Crystal; Space group; Case; Method; Work function [eV]
Ru4Zn3; Pnma; (102) face; ML-r2SCAN; 4.65